Estimated by a model fitted to DFT

the Mo2B(001)/Ac(100) interface was studied in estimated r2SCAN+rVV10, where its work of separation equals 2.93 J/m². Within estimated r2SCAN+rVV10, the NiTe2(0001)/RhSi(111) interface is found to have a work of separation of 2.06 J/m². Within estimated r2SCAN+rVV10, the Pd4S(001)/GeS(001) interface (remark: this method failed a lab check: work of separation) is found to have a work of separation of 1.88 J/m². the BaMoO3(111)/AlPO4(0001) interface was studied in estimated r2SCAN+rVV10 (remark: this method failed a lab check: work of separation), where its work of separation equals 2.27 J/m². Within estimated r2SCAN+rVV10, the Os(0001)/SrNiF6(11-20) interface (remark: this method failed a lab check: work of separation) is found to have a work of separation of 2.06 J/m². Within estimated r2SCAN+rVV10, the Cu(110)/CoSi2(110) interface is found to have a work of separation of 3.05 J/m². the V3B2(201)/GaP(100) interface was studied in estimated r2SCAN+rVV10 (remark: this method failed a lab check: work of separation), where its work of separation equals 3.02 J/m². the Fe3Al2Si4(010)/Cu3Sn(100) interface was studied in estimated r2SCAN+rVV10, where its work of separation equals 2.49 J/m². Within estimated r2SCAN+rVV10, the Zr(0001)/SnO2-terminated BaSnO3(001) interface (remark: this method failed a lab check: a work of adhesion's change between two substrates) is found to have a work of separation of 3.78 J/m². Within estimated r2SCAN+rVV10, the NdPt2(100)/LaCuO3(01-12) interface is found to have a work of separation of 5.52 J/m². Within estimated r2SCAN+rVV10, the Cs(100)/LuIr2(100) interface is found to have a work of separation of 1.33 J/m². Within estimated r2SCAN+rVV10, the BaPd(010)/MgCl2(0001) interface (remark: this method failed a lab check: work of separation) is found to have a work of separation of 0.28 J/m². Within estimated r2SCAN+rVV10, the CdTe(110)/Ca3SnO(110) interface is found to have a work of separation of 1.37 J/m². Within estimated r2SCAN+rVV10, the Ti(0001)/Sc-terminated ScB2(0001) interface (remark: this method has passed no lab check, and failed one on pairs that react) is found to have a work of separation of 3.37 J/m². the SrPd5(10-10)/BeF2(10-10) interface was studied in estimated r2SCAN+rVV10 (remark: this method failed a lab check: work of separation), where its work of separation equals 0.82 J/m². F-43m GaAs(111)B on P-3m1 Pr2O3(0001) was studied in estimated r2SCAN+rVV10, where its work of separation equals 1.1 J/m². Within estimated r2SCAN+rVV10, the NbIr(100)/ZnGeP2(101) interface (remark: this method failed a lab check: work of separation) is found to have a work of separation of 3.33 J/m². P42/mnm IrO2(101) on Pm-3m MgAg(111) was studied in estimated r2SCAN+rVV10, where its work of separation equals 3.18 J/m². Within estimated r2SCAN+rVV10, the In(001)/CuInS2(101) interface (remark: this method failed a lab check: work of separation) is found to have a work of separation of 0.95 J/m². the V3B2(100)/Mg(10-10) interface was studied in estimated r2SCAN+rVV10, where its work of separation equals 2.57 J/m². Within estimated r2SCAN+rVV10, the LaMg(110)/HfSi(001) interface is found to have a work of separation of 2.21 J/m². Within estimated r2SCAN+rVV10, the Rh(100)/Ca4Bi2O(001) interface (remark: this method failed a lab check: work of separation) is found to have a work of separation of 1.98 J/m². the CsF(110)/Ba2SnO4(001) interface was studied in estimated r2SCAN+rVV10, where its work of separation equals 0.53 J/m². Within estimated r2SCAN+rVV10, the LaZn5(0001)/rhombohedral LaAlO3(10-11) interface (remark: this method failed a lab check: work of separation) is found to have a work of separation of 1.29 J/m². Within estimated r2SCAN+rVV10, the MgF2(101)/AlO2H(100) interface is found to have a work of separation of 1.75 J/m². Cd(0001) on Ni2Si(101) (Co2Si structure) was studied in estimated r2SCAN+rVV10 (remark: this method has passed no lab check, and failed one on pairs that react), where its work of separation equals 2 J/m². Within estimated r2SCAN+rVV10, the Sc2C(01-11)/HgCdO2(100) interface (remark: this method failed a lab check: work of separation) is found to have a work of separation of 5.9 J/m². the Al(111)/Sb2O3(100) interface was studied in estimated r2SCAN+rVV10 (remark: this method failed a lab check: a work of adhesion's change between two substrates), where its work of separation equals 0.27 J/m². I4/mcm Hf2Si(001) on I41/amd YSi2(001) was studied in estimated r2SCAN+rVV10, where its work of separation equals 3.98 J/m². Pm-3m KZnF3(110) on R-3m KPrS2(10-14) was studied in estimated r2SCAN+rVV10, where its work of separation equals 0.65 J/m². Within estimated r2SCAN+rVV10, P4/mmm BaNb4O6(001) on Pm-3n Nb3Au(100) is found to have a work of separation of 2.06 J/m². Within estimated r2SCAN+rVV10, the CaWO4(001)/LuN(100) interface is found to have a work of separation of 0.8 J/m².